Predictions of a model fitted to DFT for materials that may not exist

## Ba21Al7Cu4Rh [Imm2]
ML-DFT (r2SCAN) results
maximum on-site magnetic moment: 0.086 Bohr magnetons